# Output of a DFT surrogate

amorphous germanium-silicon-tellurium-sulfur (12 at.% Ge, 21 at.% Si, 64 at.% Te and 3 at.% S) was studied in ML-HSE06 (remark: a learned potential made the glass), where its estimated gap without tail states equals 1.55 eV.

Within ML-r2SCAN with HSE06 band edges, a titanium substitutional on barium in barium magnesium tungstate (Fm3̄m) (remark: further charges may be stable) is found to have a (+1/0) defect level above the top of the valence band of 3.71 eV.

amorphous Sb20S64Te16 was studied in ML-r2SCAN+D3 (remark: a learned potential made the glass), where its energy of formation (E_form) equals -0.03 eV atom⁻¹.

Ba in the Ir matrix (T = 900 K) was studied in ML-r²SCAN, where its Gibbs energy of GB segregation equals -2.64 eV.

Within ML-r2SCAN+rVV10, amorphous zirconium-carbon (26 at.% Zr and 74 at.% C, 2.933 g/cc) (remark: a learned potential made the glass) is found to have a formation energy relative to the pure elements of 0.20 eV atom⁻¹.

Within ML-HSE06, Si3W2O12 (P2/m) is found to have an estimated E_g of 3.70 eV.

AgHg₂AlS₄ (I4̄2m) (at 300 K) was studied in ML-r2SCAN+rVV10, where its isotopically pure κ_ph equals 0.43 W/(m K).

Pnma NiSi(111) on Fm-3m Ni(100) was studied in ML-r2SCAN+rVV10 (remark: this method failed a lab check), where its W_sep equals 4.42 J m⁻².